{"compound": "CaInN", "space_group": "P42/mmc", "method": "ML-DFT-r2SCAN", "unscreened free-electron (Drude) plasma energy [eV]": 3.8}
{"compound": "Ta3SeBr6I", "space_group": "P3m1", "method": "ML-r2SCAN+rVV10 shifted to the HSE06 gap", "Δn at 589 nm": 0.5}
{"compound": "AgPd(IO3)3", "space_group": "P-1", "system": "(10-1) face", "method": "ML-DFT-r2SCAN", "filled surface-state level above Ev [eV]": 0.18}
{"compound": "MgMnS3", "space_group": "Cc", "method": "ML-r2SCAN and HSE06", "maximum e33 over all directions [C/m²]": 0.4}
{"compound": "(BF3)(PF3)", "space_group": "P21", "system": "T = 300 K", "method": "ML-DFT-r2SCAN", "median mean free path of heat carriers [nm]": 2.3}
{"compound": "TaIrPdPr", "space_group": "P4mm", "method": "ML-DFT-r2SCAN", "interband contribution to ε2 at 0.5 eV": 59}
{"compound": "Ru5Si3(110) deposited on Ga2AsP(100) [zincblende (110)]", "method": "ML-r2SCAN+rVV10", "shortest distance across the interface [Å]": 2.3}
{"compound": "YV9Se10", "space_group": "P4/ncc", "method": "ML-DFT-r2SCAN", "paramagnetic Curie temperature θp [K]": -1037}